Ru(0001) coating on Mo2C(101) (ζ-Fe2N type)
functional: ML-r²SCAN+rVV10
remark: this method failed a lab check
work of separation W_sep: 4.55 J/m2

Cu(001) coating on Al2SiO5(001) (andalusite type)
functional: ML-r²SCAN+rVV10
remark: this method failed a lab check
work of separation W_sep: 0.92 J/m2

hexagonal yttrium gallium oxide (YGaO3) [P6_3/mmc, #194]
functional: ML-r²SCAN
total (electronic + ionic) dielectric constant: 18.5

cubic Ta-Mo-Mn compound Ta2MoMn [Fm-3m, #225]
functional: ML-r²SCAN
Drude plasma energy ħΩ_p: 5.83 eV

amorphous tantalum silicon oxide (Si/(Ta+Si) = 0.04)
functional: ML-r²SCAN+rVV10
remark: a learned potential made the glass
formation energy: -3.02 eV atom⁻¹

trigonal MgMnGaAsRu4 [P-31m, #162]
functional: ML-r²SCAN
incompressibility: 203 GPa

bilayer LuPSe3
functional: ML-r²SCAN+rVV10
remark: this method failed a lab check
ideal work of separation: 0.256 J/m2

tetragonal lanthanum cobalt oxide (La4Co3O10) [I4_1/amd, #141]
functional: ML-r²SCAN
predicted band gap Eg: 0.00 eV